Estimates for ideal, clean interfaces

Formula, Theory, Remark, Result
cubic Mo3Ga(110)/rhombohedral HgIn(11-20) junction, ML-estimated r²SCAN+rVV10, -, interface separation energy 2.94 J m-2
Pmc21 InGaN2(100) [wurtzite (11-20)] on C2/m Ga2O3(100), ML-estimated r²SCAN+rVV10, -, interface separation energy 0.73 J m-2
P4/mmm NbRu(101) on Ima2 Ba2In2O5(100), ML-estimated r²SCAN+rVV10, this method failed a lab check: work of separation, interface separation energy 3.09 J m-2
Cmcm NiB(010) on Fd-3m ZnAl2O4(100), ML-estimated r²SCAN+rVV10, this method failed a lab check: work of separation, interface separation energy 1.17 J m-2
trigonal PtSe2(0001)/orthorhombic Ba3P4(010) junction, ML-estimated r²SCAN+rVV10, this method failed a lab check: work of separation, interface separation energy 0.63 J m-2
P63mc InN(10-10) on I4/mmm Ba2ZnN2(101), ML-estimated r²SCAN+rVV10, -, interface separation energy 0.95 J m-2
rhombohedral Pt2Te3(0001)/antifluorite K2S(111) junction, ML-estimated r²SCAN+rVV10, this method failed a lab check: work of separation, interface separation energy 0.25 J m-2
MoSi2-type TaNi2(001)/rhombohedral RbLaSe2(0001) junction, ML-estimated r²SCAN+rVV10, this method failed a lab check: work of separation, interface separation energy 0.34 J m-2
P63/mmc Mg(10-10) on P-3m1 CaMg2Sb2(0001), ML-estimated r²SCAN+rVV10, this method failed a lab check: work of separation, interface separation energy 0.8 J m-2
Ir(001) coating on LaOCl(001), ML-estimated r²SCAN+rVV10, this method failed a lab check: a work of adhesion's change between two substrates, work of interfacial separation per unit area 0.81 J m-2
trigonal Co2AlSi2(0001)/cubic BP(111)B junction, ML-estimated r²SCAN+rVV10, this method failed a lab check: work of separation, interface separation energy 2.66 J m-2
Os(0001) coating on BaF2(111), ML-estimated r²SCAN+rVV10, this method failed a lab check: a work of adhesion's change between two substrates, work of interfacial separation per unit area 0.67 J m-2